ML estimates for materials that may not exist (not simulated directly):

[ML-DFT (r2SCAN)] Hf3C2O (C2/m, #12): electrical resistivity at 300 K = 19.6 μΩ-cm